Approximate values from a learned model (not simulated directly):

With ML-r2SCAN meta-GGA, we obtain for BeCsF2FrH4Zn in Cm an estimated band gap of 4.4 eV.
Calculations on K3NiO2 in P4_2/mnm with ML-HSE06 hybrid DFT yield an estimated band gap of 2.8 eV.
Calculations on crystalline ScNbN2 on top of Al2O3 with ML-r2SCAN meta-GGA (remark: a learned potential made the glass; this method failed a lab check) yield an effective workfunction Φ_eff of 3.3 eV.
Calculations on CaTc on top of ZrO2 with ML-r2SCAN meta-GGA (remark: a learned potential made the glass) yield an unrelaxed work of separation of 3.1 J m-2.
Calculations on the Fe (110)/Sr-terminated SrHfO3 (010) interface with ML-r²SCAN+rVV10 with HSE06 band edges yield an n-type SBH of 1.9 eV.
Calculations on Au2NNi6 in Fm-3m with ML-r2SCAN meta-GGA yield a modulus of elasticity in shear of 57 GPa.
With ML-r²SCANh, we obtain for C6H6CdN8O4 in C2/c an electronic dielectric constant of 2.7.
Calculations on Sn on Sb's site in Ba5Sb4 in Cmce with ML-HSE06 hybrid DFT (remark: further charges may be stable) yield an ε(0/+) − Ev of 0.0 eV.
With ML-r2SCAN meta-GGA, we obtain for As2HfTi in P-3m1 a ΔHf of -1.1 eV per atom.
With ML-r2SCAN meta-GGA, we obtain for Ge3O15Sr4V2 in P-1 an effective mass of electrons of 13 m_0.
Calculations on Ca2O5W in C2 with ML-r2SCAN meta-GGA yield a total (electronic + ionic) dielectric constant of 10.
Calculations on Mg2(CH2O2N)(BO3) in C2 with ML-r²SCAN+rVV10 yield an incompressibility of 36 GPa.
With ML-r²SCAN and r²SCAN+rVV10, we obtain for RbS2Sb in P-1 an electronic dielectric constant of 5.3.
Calculations on the (110) surface of Lu6Zn4Te3Se10 in I4cm with ML-r2SCAN meta-GGA yield a γ_surf of 0.5 J m-2.
With ML-r²SCAN+rVV10, we obtain for the Co (0001)/rutile-type TiO2 (100) interface (remark: this method failed a lab check) a work of interfacial separation per unit area of 1.1 J m-2.
Calculations on amorphous Bi44B35Si21 oxide with ML-r2SCAN meta-GGA (remark: a learned potential made the glass) yield an εs of 13.
Calculations on O6Pb2Th in Cmmm with ML-HSE06 hybrid DFT yield an estimated band gap of 1.9 eV.
With ML-r²SCAN with HSE06 band edges, we obtain for a carbon-for-silicon substitution in O9SiTi2Y2 in C2/m (remark: further charges may be stable) an ε(-/0) − Ev of 4.4 eV.
With ML-RPBE, we obtain for the (10-1) surface of Co5Rh2 in C2/c an E_ads(H) from RPBE of -0.4 eV.
Calculations on B2F2O7Sb2 in Pnnm with ML-r2SCAN meta-GGA (remark: without LO-TO splitting) yield a top zone-centre optical mode of 1409 cm⁻¹.
Calculations on CaHfO6Y2 in C2/m with an ML model of an optimally tuned hybrid with spin-orbit coupling yield an estimated band gap of 6.6 eV.
With ML-r²SCAN+rVV10 with HSE06 band edges, we obtain for Ag(001) on SiC(11−20) (4H structure) an n-type SBH of 1.5 eV.
Calculations on a bromine-for-selenium substitution in Ba2OSe in P4/nmm with ML-HSE06 hybrid DFT (remark: further charges may be stable) yield an ε(0/+) − Ev of 2.9 eV.
Calculations on the (110) surface of BaCu2GeO4 in Ama2 with ML-r²SCAN+rVV10 yield a VBM depth below vacuum of 4.1 eV.